Machine-learning estimates for possibly hypothetical materials (not calculations).

Sr<sub>6</sub>Zr<sub>3</sub>O<sub>10</sub>Se<sub>2</sub>(010) surface (P2<sub>1</sub>/c) | ML-r2SCAN | VBM depth below vacuum 4.30 eV
HP2O3 (P1), (100) surface | ML-r2SCAN | VBM depth below vacuum 6.23 eV
Cs<sub>2</sub>GeCl<sub>4</sub>(001) surface (C2/m) | ML-r2SCAN+rVV10 | VBM depth below vacuum 5.59 eV
LiGaH4 (Cmcm), (310) surface | ML-r2SCAN | VBM depth below vacuum 7.13 eV